# Neural-network predictions for possibly hypothetical materials (not simulated directly)

Al0.4375Ga0.5625As0.3125P0.6875/AlAs heterojunction, pseudomorphic on GaAs(001) / ML-HSE06 + spin-orbit coupling (remark: this method failed a lab check) / hole barrier from the first layer into the second: 0.13 eV
amorphous Ta53La33Si14 oxide / ML-r2SCAN meta-GGA (remark: a learned potential made the glass) / estimated gap with tail states: 3.97 eV
Y2Rb30Au30N2O16 (P-1) / ML-r²SCAN+rVV10 / shear modulus: 11.6 GPa
SnMn8Te3Se2Br2Cl6 (P2_1/c) / ML-r²SCAN+rVV10 / mean electron mass: 1.56 m_e
CaAg7As4Pt7 (P-6m2) / ML-r2SCAN meta-GGA / energy of formation: -0.26 eV/atom
non-crystalline Te50Ge25Se15Si10 / ML-r²SCAN+rVV10 (remark: a learned potential made the glass) / formation energy: -0.03 eV/atom
AlRhVHf (F-43m), Al monovacancy / ML-HSE06 hybrid DFT (remark: further charges may be stable) / transition level above valence band (+1/0): 0.22 eV
Al5PdTi (P4/mmm) / ML-r2SCAN meta-GGA / plasma frequency: 4.52 eV